1. Cu2Zn (P4/mmm): ML-r2SCAN cohesive energy with spin-orbit coupling 3.17 eV/atom
2. SrCaSe2 (R-3m): ML-r²SCAN+rVV10 cohesive energy with spin-orbit coupling 4.71 eV/atom
3. Sc10In3Ge3 (P-62m, No. 189): ML-r2SCAN cohesive energy with spin-orbit coupling 4.33 eV/atom
4. Y3Ni4In4 (Immm): ML-r2SCAN cohesive energy with spin-orbit coupling 4.00 eV/atom
5. Sc2TiPt (Cmcm): ML-r2SCAN cohesive energy with spin-orbit coupling 5.15 eV/atom
6. Sr4IrAg2 (C2/m, No. 12): ML-r2SCAN cohesive energy with spin-orbit coupling 2.95 eV/atom
7. Ca3Ga2Ge4Au6 (P21/c): ML-r2SCAN cohesive energy with spin-orbit coupling 3.74 eV/atom
8. Ba3YIr8 (R3m): ML-r2SCAN cohesive energy with spin-orbit coupling 5.50 eV/atom